{"compound": "Pm-3m BaMoO3(110) on F-43m BAs(110)", "method": "ML-r2SCAN+rVV10", "remark": "this method failed a lab check", "W_sep [J/m2]": 1.58}
{"compound": "Tl2Pb2Te3", "space_group": "C2/m, monoclinic", "method": "ML-r2SCAN+rVV10", "estimated VBM–CBM gap [eV]": 0.56}